the PtSi(100)/ZrSi(010) interface was studied in ML-r2SCAN+rVV10 (remark: this method failed a lab check), where its work of separation equals 3.0 J/m².
Within ML-r2SCAN+rVV10, Ccce AuSn4(010) on P63mc AlN(11-20), fit 2 (remark: this method failed a lab check) is found to have a work of separation of 1.0 J/m².
the Ni(111)/MgCu$_{2}$(100) interface was studied in ML-r2SCAN+rVV10 (remark: this method failed a lab check), where its work of separation equals 3.4 J/m².
the MgF$_{2}$(100)/ZnO(0001)A interface was studied in ML-r2SCAN+rVV10 (remark: this method failed a lab check), where its work of separation equals 1.2 J/m².
P-4m2 CdZnTe2(100) [zincblende (110)] on Fm-3m Cu(100), fit 2 was studied in ML-r2SCAN+rVV10 (remark: this method failed a lab check), where its work of separation equals 1.4 J/m².
P4/nmm ZrSiSe(001) on Fm-3m NbC(100) was studied in ML-r2SCAN+rVV10 (remark: this method failed a lab check), where its work of separation equals 0.7 J/m².
Within ML-r2SCAN+rVV10, Fm-3m TiN(100) on P4/nmm BaHBr(001) (remark: this method failed a lab check) is found to have a work of separation of 0.4 J/m².
Within ML-r2SCAN+rVV10, the PtAl(100)/NiSi(011) interface (remark: this method failed a lab check) is found to have a work of separation of 2.7 J/m².
the monoclinic MoO$_{2}$(10-1)/InTaO$_{4}$(010) interface was studied in ML-r2SCAN+rVV10 (remark: this method failed a lab check), where its work of separation equals 1.3 J/m².
the CuGaS$_{2}$(110)/Mg(0001) interface, lattice match 2 was studied in ML-r2SCAN+rVV10 (remark: this method failed a lab check), where its work of separation equals 1.0 J/m².
the HoNiSb(110)/tetragonal BaTiO$_{3}$(100) interface was studied in ML-r2SCAN+rVV10 (remark: this method failed a lab check), where its work of separation equals 1.6 J/m².
Within ML-r2SCAN+rVV10, the MnPt(110)/SnO$_{2}$(100) interface (remark: this method failed a lab check) is found to have a work of separation of 2.0 J/m².
the YPtSb(110)/InGaN$_{2}$(010) [wurtzite (10-10)] interface was studied in ML-r2SCAN+rVV10 (remark: this method failed a lab check), where its work of separation equals 2.0 J/m².
Within ML-r2SCAN+rVV10, the NbTe$_{4}$(100)/cubic ZnS(110) interface (remark: this method failed a lab check) is found to have a work of separation of 0.3 J/m².
Within ML-r2SCAN+rVV10, the Al(100)/ScAlO$_{3}$(001) interface, lattice match 2 (remark: this method failed a lab check) is found to have a work of separation of 1.3 J/m².
Within ML-r2SCAN+rVV10, the Sb(0001)/InGaP$_{2}$(100) [zincblende (110)] interface (remark: this method failed a lab check) is found to have a work of separation of 0.4 J/m².
Within ML-r2SCAN+rVV10, Pm-3m BaMoO3(100) on Immm LiC(112) (remark: this method failed a lab check) is found to have a work of separation of 1.3 J/m².
Within ML-r2SCAN+rVV10, the Nb$_{4}$AlC$_{3}$(0001)/Cu$_{3}$Au(100) interface (remark: this method failed a lab check) is found to have a work of separation of 4.2 J/m².
F-43m ZnTe(110) on I4/mmm Ba2HfS4(001) was studied in ML-r2SCAN+rVV10 (remark: this method failed a lab check), where its work of separation equals 0.4 J/m².
Within ML-r2SCAN+rVV10, Pm-3n Cr3Si(100) on P-4m2 Si3Ge(112) [diamond structure (110)] (remark: this method failed a lab check) is found to have a work of separation of 3.6 J/m².
the Zr(10-11)/BPO$_{4}$(100) interface was studied in ML-r2SCAN+rVV10 (remark: this method failed a lab check), where its work of separation equals 1.6 J/m².
Within ML-r2SCAN+rVV10, the Nb$_{2}$Se(100)/bcc W(100) interface (remark: this method failed a lab check) is found to have a work of separation of 3.4 J/m².
Within ML-r2SCAN+rVV10, I4/mmm In(110) on Pm-3m SmRh(110), fit 2 (remark: this method failed a lab check) is found to have a work of separation of 2.1 J/m².
the TiSi$_{2}$(021) [Cmcm]/Na$_{2}$S(110) interface was studied in ML-r2SCAN+rVV10 (remark: this method failed a lab check), where its work of separation equals 0.7 J/m².